This document contains no calculations or measurements, only machine-learned estimates of what each named method would give. Some random noise has been added.

Question: For the (Te_Si–Ag_i) defect complex in diamond cubic elemental silicon, what is the binding energy Eb for neutral pair from neutral constituents (positive if bound) in ML-estimated DFT-HSE06? Answer: 0.2 eV.
Note on Li on Si's site next to interstitial Ru in diamond cubic Si (Fd-3m): E_bind for neutral defects (> 0 is attractive) with ML-estimated DFT-HSE06 is about 2.9 eV.
The ML-estimated DFT-HSE06 data give the binding energy (positive if they attract) (between neutral defects) for Ba on Si's site next to interstitial O in diamond cubic Si (Fd-3m) as about 1.5 eV.
The total neutral-cluster binding energy for the dopant-decorated vacancy BTeV in diamond cubic silicon, according to ML-estimated DFT-HSE06, is about 3.81 eV.
The ML-estimated DFT-HSE06 result for the total binding energy of a vacancy whose nearest neighbours include two Mg and one As in diamond-cubic Ge (Fd-3m) (remark: all defects neutral) is about 4.3 eV.
If ML-estimated DFT-HSE06 is used for a pair made of the Pt interstitial and the Ni interstitial in diamond-cubic Ge, the resulting binding energy (positive if they attract) (between neutral defects) is about 1.07 eV.
Note that the ML-estimated DFT-HSE06 complex binding energy (neutral pair from neutral constituents, > 0 is attractive) for the Zn_Si–Ti_i center in Si-I is about 2.62 eV.
Evaluating the binding energy (positive if they attract) (between neutral defects) for Au on Ge's site next to Fe on Ge's site in diamond-cubic Ge (Fd-3m) with ML-estimated DFT-HSE06 gives 0.03 eV.
Note that the ML-estimated DFT-HSE06 binding energy (neutral defects, positive means attraction) for the O–S complex (Oᵢ–S_Si) in elemental silicon is 0.79 eV.
Method: ML-estimated DFT-HSE06; property: association energy (> 0 is attractive) for neutral pair from neutral constituents; structure: a sodium-on-germanium substitution next to a tantalum interstitial defect in zinc-blende Si<sub>0.5</sub>Ge<sub>0.5</sub> (an ordered alloy); value: 2.62 eV.
The ML-estimated DFT-HSE06 data give the binding energy (positive if they attract) (between neutral defects) for B on Si's site next to Sc on Si's site in diamond cubic Si (Fd-3m) as 0.9 eV.
Result for the Cl-W pair (Cl_i–W_Ge) in diamond-cubic germanium (Fd-3m), ML-estimated DFT-HSE06 level, association energy (energy released on pairing) for neutral defects: 1.3 eV.
Using ML-estimated DFT-HSE06, we find that the association energy for neutral pair from neutral constituents (positive means attraction) for a substitutional Cd impurity complexed with a substitutional Cd impurity in diamond-cubic germanium is 1.0 eV.
Estimated sequential binding energy (energy with which the preformed neutral cluster holds one further neutral interstitial) for Li at an interstitial site added to a vacant site bordered by one Zn in substitutional positions in Si (ML-estimated DFT-HSE06): 1.76 eV.
In this work, the trapping energy (energy released when the neutral cluster binds one more neutral interstitial) for interstitial Sc added to a complex of one vacancy and one Mg on adjoining lattice sites in diamond cubic Si (Fd-3m) at the ML-estimated DFT-HSE06 level is 2.95 eV.
According to ML-estimated DFT-HSE06, the binding energy of the complex for neutral defects (positive = bound) for a defect pair of a W interstitial defect and substitutional Sr in diamond-cubic Ge equals 2.22 eV.
This section concerns the AlZn2V complex in germanium, whose total binding energy (neutral cluster relative to all its separate neutral parts, positive if bound) in ML-estimated DFT-HSE06 is 2.4 eV.
Checked the ML-estimated DFT-HSE06 incremental binding energy (separate cluster and interstitial minus the combined complex, all neutral) for diamond cubic silicon (Fd-3m) containing the Nb interstitial attached to a cluster of two Bi substituted next to a vacancy and got 1.8 eV.
